Estimates from a network trained on simulations for known or invented materials (not simulated directly).

Ti3Co2Ga [Cmmm] by ML-DFT (r2SCAN) => interband ε2 at 1.5 eV 21.4
Ba₄Ga₄Sn₂Pd₃Rh₃ [Cmcm] by ML-DFT (r2SCAN) => interband ε2 at 1.5 eV 18.1
Fe₂Rh₅B₄ [Fmmm] by ML-DFT (r2SCAN) => interband ε2 at 1.5 eV 28.8
VPd₄Cu [C2/m] by ML-DFT (r2SCAN) => interband ε2 at 1.5 eV 41.3
Fe₉ZnAl₂ [I4/mmm] by ML-DFT (r2SCAN) => interband ε2 at 1.5 eV 21.8
Pa4Ta3Os2W3 [C2/c] by ML-DFT (r2SCAN) => interband ε2 at 1.5 eV 36.4
La2Y2Zr5Ti5C6 [Pmn21] by ML-DFT (r2SCAN) => interband ε2 at 1.5 eV 18.2
Sr₂V₆In₃ [P6̄2m] by ML-DFT (r2SCAN) => interband ε2 at 1.5 eV 22.1
Mg₃Zr₅B₃Os₃ [Pmm2] by ML-DFT (r2SCAN) => interband ε2 at 1.5 eV 25.0
LaNbIr [P4/nmm] by ML-DFT (r2SCAN) => interband ε2 at 1.5 eV 21.6
Y5Ru3 [I4/mcm] by ML-DFT (r2SCAN) => interband ε2 at 1.5 eV 30.8
CaPt₂AuB [P4mm] by ML-DFT (r2SCAN) => interband ε2 at 1.5 eV 32.2
Eu2Si [Pnma] by ML-DFT (r2SCAN) => interband ε2 at 1.5 eV 12.7
Mo₃Ir₂ [R3̄c] by ML-DFT (r2SCAN) => interband ε2 at 1.5 eV 40.9
Ge₃Pd [Pm3̄m] by ML-DFT (r2SCAN) => interband ε2 at 1.5 eV 37.0
Rh₅GeB₂ [Immm] by ML-DFT (r2SCAN) => interband ε2 at 1.5 eV 31.1